Estimated by a model fitted to DFT

[ML-estimated HSE] β-gallium sesquioxide (C2/m), Li-Mo pair (LiGa–MoGa): association energy (> 0 is attractive) for neutral pair from neutral constituents = 4.15 eV
[ML-HSE] MgO (magnesium monoxide), Na-C pair (Na_Mg–C_i) (remark: shallow levels aren't counted): ε(-2/-3) − E_v = 5.83 eV
[surrogate HSE] zircon-type hafnium(IV) silicate, B-Be pair (BSi–BeSi): association energy (> 0 is attractive) for E_F at the CBM = -0.66 eV
[ML-estimated HSE] molybdenite (moly disulfide) (P63/mmc), Al-Ta pair (AlMo–TaMo) (remark: shallow levels aren't counted): ε(-1/-2) − E_v = 0.34 eV
[ML-estimated HSE] baddeleyite-type hafnium(IV) oxide, Nb-Cr pair (Nb_Hf–Cr_i) (remark: shallow levels aren't counted): ε(0/-1) − E_v = 4.44 eV
[ML-predicted HSE] GaAs (gallium monoarsenide), Li-H pair (Li_Ga–H_i): association energy (> 0 is attractive) for Li_Ga[-1] + H_i[+1] -> (Li_Ga-H_i)[0] = 1.1 eV
[surrogate HSE] wurtzite AlN (P63mc), La on Al's site next to a vacancy of N: association energy (> 0 is attractive) for neutral pair from neutral constituents = 1.79 eV
[ML-predicted HSE] orthorhombic Si2N2O (disilicon dinitride oxide) (Cmc21), Cd-W pair (CdSi–WSi): association energy (> 0 is attractive) for E_F at the CBM = -1.54 eV
[ML-HSE] AlAs (aluminium arsenide), interstitial Ge diffusion, doubly positive: migration barrier = 1.47 eV
[ML-estimated HSE] GaSb (gallium(III) antimonide), F-Na pair (FSb–NaGa): association energy (> 0 is attractive) for E_F at the VBM = 2.01 eV
[surrogate HSE] zinc-blende SiGe (F-43m), Hf-F pair (Hf_Ge–F_i), an ordered alloy (remark: shallow levels aren't counted): ε(+1/-1) − E_v = 0.44 eV
[ML-predicted HSE] 4H-carborundum, Ga-Te pair (GaSi–TeC): association energy (> 0 is attractive) for Ga_Si[-1] + Te_C[0] -> (Ga_Si-Te_C)[-1] = 0.39 eV
[estimated HSE] monoclinic InGaZnO4 (indium gallium zinc oxide) (P2/m), As-S pair (AsGa–SO), an ordered alloy: association energy (> 0 is attractive) for As_Ga[+2] + S_O[+4] -> (As_Ga-S_O)[+6] = -2.09 eV
[estimated HSE] θ-Al2O3 (C2/m), W on Al's site next to interstitial Cu: association energy (> 0 is attractive) for W_Al[+1] + Cu_i[+1] -> (W_Al-Cu_i)[+2] = -0.1 eV
[ML-predicted HSE] rutile titanium(IV) oxide, Ca-S pair (CaTi–SO): association energy (> 0 is attractive) for Ca_Ti[-2] + S_O[0] -> (Ca_Ti-S_O)[-2] = 0.04 eV
[estimated HSE] monoclinic zirconium(IV) oxide, S-H pair (S_O–H_i) (remark: shallow levels aren't counted): ε(+3/+1) − E_v = 1.79 eV
[estimated r²SCAN] ZnO (P63mc), Cr migration by the interstitial mechanism, wurtzite, charge 0: migration barrier = 1.01 eV
[ML-estimated HSE] GaP (gallium monophosphide), Ga-Sc pair (GaP–ScGa): association energy (> 0 is attractive) for Ga_P[-2] + Sc_Ga[0] -> (Ga_P-Sc_Ga)[-2] = -0.02 eV
[surrogate HSE] rutile tin(IV) oxide (P42/mnm), vacancy-Fe pair (Vac_Sn–Fe_i) (remark: shallow levels aren't counted): E_c − ε(+2/+1) = 1.78 eV
[surrogate HSE] monoclinic HfZrO4 (hafnium zirconate) (Pc), Ta-Ti pair (TaHf–TiHf), an ordered alloy: association energy (> 0 is attractive) for E_F at the CBM = -0.76 eV
[ML-predicted HSE] alpha-beryllium monoxide, Ba-Cr pair (Ba_Be–Cr_i): association energy (> 0 is attractive) for Ba_Be[-2] + Cr_i[-2] -> (Ba_Be-Cr_i)[-4] = 0.14 eV
[ML-HSE] fluorite ceric oxide, P-Y pair (PO–YCe) (remark: shallow levels aren't counted): ε(+4/+2) − E_v = 1.85 eV
[estimated HSE] C (Fd-3m), vacancy of C next to interstitial Cr: association energy (> 0 is attractive) for Vac_C[-1] + Cr_i[+1] -> (Vac_C-Cr_i)[0] = 7.61 eV
[surrogate HSE] hexagonal boron nitride, F-Mn pair (F_N–Mn_i) (remark: shallow levels aren't counted): E_c − ε(0/-1) = 1.22 eV
[estimated HSE] 2H-WSe2 (P63/mmc), Zn on W's site next to interstitial C (remark: shallow levels aren't counted): ε(+1/0) − E_v = 0.05 eV
[surrogate r²SCAN] tetragonal GeO2 (germanium(IV) oxide) (P42/mnm), interstitial Fe diffusion, rutile, doubly positive: migration barrier = 0.78 eV
[ML-HSE] hexagonal lanthanum sesquioxide, Ga-Cu pair (Ga_O–Cu_i) (remark: shallow levels aren't counted): ε(-1/-2) − E_v = 4.5 eV
[ML-HSE] Si (elemental silicon), Cr at an interstitial site complexed with vanadium at an interstitial site (remark: shallow levels aren't counted): E_c − ε(+2/+1) = 0.86 eV
[estimated HSE] InP (indium monophosphide), Be-F pair (Be_In–F_i): association energy (> 0 is attractive) for Be_In[-1] + F_i[-1] -> (Be_In-F_i)[-2] = -0.34 eV
[ML-HSE] Ge (germanium), Bi-Ru pair (BiGe–RuGe) (remark: shallow levels aren't counted): ε(+2/+1) − E_v = 0.15 eV
[surrogate r²SCAN] hexagonal TaN (tantalum(III) nitride) (P-6m2), migration of the Cl_Ta–Vac_Ta pair, WC-type: migration barrier = 3.82 eV
[surrogate r²SCAN] cubic Y2O3 (yttrium sesquioxide) (Ia-3), migration of the Hf_Y–Vac_Y pair, bixbyite, doubly negative: migration barrier = 3.19 eV